Machine-learning estimates, not calculations

Calculations on calcium(111) bonded to hafnium germanate (112) (scheelite type) with ML-estimated r²SCAN+rVV10 (remark: this method failed a lab check: a work of adhesion's change between two substrates) yield a work of separation W_sep of 2.65 J/m^2.
Calculations on a film of NbRh₃(111) [Pm-3m] on ruthenium ditelluride (100) [Pa-3] with ML-estimated r²SCAN+rVV10 (remark: this method failed a lab check: work of separation) yield a work of separation W_sep of 2.33 J/m^2.
With ML-estimated r²SCAN+rVV10, we obtain for a film of Cu₂CdGeTe₄(103) [I-42m] on ruthenium diarsenide (010) [Pnnm] a work of separation W_sep of 0.99 J/m^2.
Calculations on a film of indium(001) [I4/mmm] on pentamolybdenum trisilicide (100) [I4/mcm] with ML-estimated r²SCAN+rVV10 yield a work of separation W_sep of 2.73 J/m^2.
Calculations on P63/mmc Mo2GaC(0001) on C2/c CaAl4O7(110) with ML-estimated r²SCAN+rVV10 (remark: this method failed a lab check: work of separation) yield a work of separation W_sep of 2.17 J/m^2.
With ML-estimated r²SCAN+rVV10, we obtain for a film of zirconium dihydride (101) [I4/mmm] on CuAu(110) [P4/mmm] a work of separation W_sep of 2.26 J/m^2.
With ML-estimated r²SCAN+rVV10, we obtain for Fm-3m Rh2P(111) on Im-3m Li(111) a work of separation W_sep of 2.32 J/m^2.
Calculations on Rh(111) on LaOBr(001) (matlockite structure) with ML-estimated r²SCAN+rVV10 (remark: this method failed a lab check: a work of adhesion's change between two substrates) yield a work of separation W_sep of 0.55 J/m^2.
With ML-estimated r²SCAN+rVV10, we obtain for a film of tungsten(100) [Pm-3n] on molybdenum dioxide (001) [P4₂/mnm] a work of separation W_sep of 4.58 J/m^2.
With ML-estimated r²SCAN+rVV10, we obtain for palladium(111) bonded to Al-terminated Nb₂AlC(0001) (211 MAX type) (remark: this method has passed no lab check, and failed one on pairs that react) a work of separation W_sep of 4.93 J/m^2.
Calculations on P6/mmm ZrB2(10-11) on I41/amd Sn(110) with ML-estimated r²SCAN+rVV10 yield a work of separation W_sep of 1.95 J/m^2.
Calculations on P6/mmm YGa2(10-11) on R-3m Ge4As2Te7(0001) with ML-estimated r²SCAN+rVV10 (remark: this method failed a lab check: work of separation) yield a work of separation W_sep of 0.79 J/m^2.
With ML-estimated r²SCAN+rVV10, we obtain for a film of iron(110) [Im-3m] on Pt₃Ge₂(001) [Pnma] a work of separation W_sep of 3.03 J/m^2.
Calculations on a film of mercuric fluoride (111) [Fm-3m] on CaMg₂Sb₂(0001) [P-3m1] with ML-estimated r²SCAN+rVV10 yield a work of separation W_sep of 2.02 J/m^2.
Calculations on a film of cobalt(111) [Fm-3m] on tantalum diboride (10-12) [P6/mmm] with ML-estimated r²SCAN+rVV10 yield a work of separation W_sep of 4.11 J/m^2.
With ML-estimated r²SCAN+rVV10, we obtain for Fd-3m Ag2MoO4(110) on F-43m InSb(110) a work of separation W_sep of 0.79 J/m^2.
Calculations on a film of scandium trialuminide (100) [Pm-3m] on HfIr₃(111) [Pm-3m] with ML-estimated r²SCAN+rVV10 yield a work of separation W_sep of 4.64 J/m^2.
With ML-estimated r²SCAN+rVV10, we obtain for a film of tungsten(111) [Pm-3n] on GST124(0001) [R-3m] (remark: this method failed a lab check: work of separation) a work of separation W_sep of 3.1 J/m^2.
Calculations on a film of PdGa(100) [P2₁3] on Ta₂Ni(101) [I4/mcm] with ML-estimated r²SCAN+rVV10 yield a work of separation W_sep of 3.83 J/m^2.
With ML-estimated r²SCAN+rVV10, we obtain for P42/mnm CoGa3(001) on Pbcn Rh2S3(100) (remark: this method failed a lab check: work of separation) a work of separation W_sep of 2.25 J/m^2.
Calculations on a film of zirconia(110) [Fm-3m] on scandium phosphate (110) [I4₁/amd] with ML-estimated r²SCAN+rVV10 yield a work of separation W_sep of 1.61 J/m^2.
Calculations on a film of cobalt distannide (100) [I4/mcm] on Zr₃Te(101) [I-4] with ML-estimated r²SCAN+rVV10 yield a work of separation W_sep of 2.44 J/m^2.
Calculations on a film of molybdenum disilicide (110) [I4/mmm] on Bi₂GeTe₄(0001) [R-3m] with ML-estimated r²SCAN+rVV10 (remark: this method failed a lab check: work of separation) yield a work of separation W_sep of 1.42 J/m^2.
With ML-estimated r²SCAN+rVV10, we obtain for a film of molybdenum dioxide (100) [P2₁/c] on NbRh₃(111) [Pm-3m] a work of separation W_sep of 2.64 J/m^2.
Calculations on hafnium(0001) bonded to dimolybdenum nitride (001) (anti-anatase type) with ML-estimated r²SCAN+rVV10 (remark: this method has passed no lab check, and failed one on pairs that react) yield a work of separation W_sep of 4.36 J/m^2.
With ML-estimated r²SCAN+rVV10, we obtain for a film of sodium yttrium sulfide (10-14) [R-3m] on potassium niobate (100) [Amm2] a work of separation W_sep of 0.46 J/m^2.
With ML-estimated r²SCAN+rVV10, we obtain for a film of manganese arsenide (10-10) [P6₃/mmc] on zinc monoarsenide (010) [Pbca] (remark: this method failed a lab check: work of separation) a work of separation W_sep of 1.11 J/m^2.
With ML-estimated r²SCAN+rVV10, we obtain for a film of MgCu₂(100) [Fd-3m] on titanium monosilicide (110) [Pnma] a work of separation W_sep of 2.55 J/m^2.
With ML-estimated r²SCAN+rVV10, we obtain for Fd-3m ZrW2(110) on I4/mmm TiGa3(001) a work of separation W_sep of 4.02 J/m^2.
With ML-estimated r²SCAN+rVV10, we obtain for Fm-3m Au(100) on Cmcm CaTi2O4(010) a work of separation W_sep of 2.08 J/m^2.
With ML-estimated r²SCAN+rVV10, we obtain for a film of SRO(100) [Pnma] on Zr₅Te₄(100) [I4/m] a work of separation W_sep of 2 J/m^2.
With ML-estimated r²SCAN+rVV10, we obtain for cerium(001) bonded to hafnium oxide (101) (tetragonal zirconia structure) (remark: this method failed a lab check: a work of adhesion's change between two substrates) a work of separation W_sep of 1.91 J/m^2.